Estimated by a model fitted to DFT

| formula | theory | remark | work of separation [J/m2] |
|---|---|---|---|
| film of TiSi$_{2}$(001) (Fddd) on SiC$_{2}$N$_{4}$(111) | ML-estimated r2SCAN+rVV10 | this method failed a lab check: work of separation | 1.4 |
| film of In(101) on IrSi(101) | ML-estimated r2SCAN+rVV10 | - | 2 |
| film of PrPt$_{2}$(111) on Au(111) | ML-estimated r2SCAN+rVV10 | - | 2.8 |
| film of PtSn$_{2}$(110) on NbGa$_{3}$(001) | ML-estimated r2SCAN+rVV10 | - | 1.9 |